Estimates from a network trained on simulations for materials that may not exist (not simulated directly).

MgPt2B (#64) | ML-r2SCAN | real relative permittivity (n² − k²) at 633 nm: 0
Zr3Ge2Zn9 (#71) | ML-r2SCAN | real relative permittivity (n² − k²) at 633 nm: 2
Ca2Cu5Ga5 (#47) | ML-r2SCAN | real relative permittivity (n² − k²) at 633 nm: -7
Au2AlAg (#225) | ML-r2SCAN | real relative permittivity (n² − k²) at 633 nm: -15
Ba2CuZn7 (P-4m2) | ML-r2SCAN | real relative permittivity (n² − k²) at 633 nm: -13
LuPtSn (#189) | ML-r2SCAN | real relative permittivity (n² − k²) at 633 nm: 5
Y6Mn2Zn3Ru5Rh3 (F-43m) | ML-r2SCAN | real relative permittivity (n² − k²) at 633 nm: -4
Tm2Au2Sn (#136) | ML-r2SCAN | real relative permittivity (n² − k²) at 633 nm: -5